Surrogate-model predictions for real and hypothetical materials (not simulated directly).

With ML-r2SCAN+rVV10, we obtain for K₂RuONI₅ in Pnma an effective mass of electrons of 1.18 m₀.